Output of a DFT surrogate (not calculations):

compound; functional; remark; form. energy [eV atom⁻¹]
amorphous Mg60Al35Ti5 oxide; ML-r2SCAN; a learned potential made the glass; -2.95
a-Te-Sb-Ga-Ge-Se (26 at.% Sb, 16 at.% Ga, 15 at.% Ge and 12 at.% Se, balance Te); ML-r2SCAN+D3; a learned potential made the glass; -0.11
a-S-Ga-Sb (13 at.% Ga and 11 at.% Sb, balance S); ML-r2SCAN+D3; a learned potential made the glass; -0.20
amorphous Sb34Ga21S45; ML-r2SCAN+D3; a learned potential made the glass; -0.36
amorphous silicon tantalum magnesium oxide (Ta/(Si+Ta+Mg) = 0.44, Mg/(Si+Ta+Mg) = 0.07); ML-r2SCAN; a learned potential made the glass; -2.93
a-S-Ga-Si (37 at.% Ga and 10 at.% Si, balance S); ML-r2SCAN+D3; a learned potential made the glass; -0.63
a-SiScON (23.7 at.% Si, 13.3 at.% Sc, 54.2 at.% O and 8.8 at.% N); ML-r2SCAN; a learned potential made the glass; -2.88
amorphous Si49Y46Ti5 oxynitride with 28% N; ML-r2SCAN; a learned potential made the glass; -2.79
a-SiYON (24.6 at.% Si, 13.2 at.% Y, 48.5 at.% O and 13.7 at.% N); ML-r2SCAN; a learned potential made the glass; -2.78
amorphous Sb59Ta19La17Al5 oxide; ML-r2SCAN; a learned potential made the glass; -2.35
amorphous Sb62Y35Ti3 oxide; ML-r2SCAN; a learned potential made the glass; -2.43
a-Si-Ti-O (cation ratio Si:Ti = 77:23); ML-r2SCAN; a learned potential made the glass; -2.94
a-Se-Si (21 at.% Si, balance Se); ML-r2SCAN+D3; a learned potential made the glass; -0.22
amorphous La39Y34Si27 oxide; ML-r2SCAN; a learned potential made the glass; -3.47
a-Te-Ga-Sb-S (6 at.% Ga, 6 at.% Sb and 5 at.% S, balance Te); ML-r2SCAN+D3; a learned potential made the glass; 0.03
a-GeYLaON (19.7 at.% Ge, 17 at.% Y, 2.8 at.% La, 43.6 at.% O and 17 at.% N); ML-r2SCAN; a learned potential made the glass; -2.41
amorphous Ga30Si13Ge57; ML-r2SCAN+D3; a learned potential made the glass; -0.29
a-MgSrScON (37.5 at.% Mg, 11.5 at.% Sr, 3.1 at.% Sc, 36.4 at.% O and 11.5 at.% N); ML-r2SCAN; a learned potential made the glass; -2.22
amorphous Si54Ti46 oxide; ML-r2SCAN; a learned potential made the glass; -2.94
amorphous P11S46Se43; ML-r2SCAN+D3; a learned potential made the glass; 0.00
amorphous As70Sr30 oxide; ML-r2SCAN; a learned potential made the glass; -2.22
a-Te-Ga-Sb-Se (19 at.% Ga, 13 at.% Sb and 11 at.% Se, balance Te); ML-r2SCAN+D3; a learned potential made the glass; -0.16
amorphous aluminum lanthanum tantalum silicon oxide (La/(Al+La+Ta+Si) = 0.25, Ta/(Al+La+Ta+Si) = 0.14, Si/(Al+La+Ta+Si) = 0.06); ML-r2SCAN; a learned potential made the glass; -3.28
a-Se-Ge-Ga-S (30 at.% Ge, 21 at.% Ga and 6 at.% S, balance Se); ML-r2SCAN+D3; a learned potential made the glass; -0.31
amorphous Ta45Si30Ti25 oxide; ML-r2SCAN; a learned potential made the glass; -2.91
amorphous silicon aluminum magnesium oxide (Al/(Si+Al+Mg) = 0.31, Mg/(Si+Al+Mg) = 0.15); ML-r2SCAN; a learned potential made the glass; -2.97
amorphous titanium silicon oxide (Ti0.72Si0.28O2); ML-r2SCAN; a learned potential made the glass; -2.89
a-Se-As-Si (21 at.% As and 13 at.% Si, balance Se); ML-r2SCAN+D3; a learned potential made the glass; -0.17
a-Se-Ga-Te-Sb (9 at.% Ga, 7 at.% Te and 5 at.% Sb, balance Se); ML-r2SCAN+D3; a learned potential made the glass; -0.07
amorphous As23Sb4Se63S10; ML-r2SCAN+D3; a learned potential made the glass; 0.00
a-Se-Sb-Si (7 at.% Sb and 6 at.% Si, balance Se); ML-r2SCAN+D3; a learned potential made the glass; -0.03
amorphous lanthanum aluminum silicon oxide (Al/(La+Al+Si) = 0.4, Si/(La+Al+Si) = 0.12); ML-r2SCAN; a learned potential made the glass; -3.41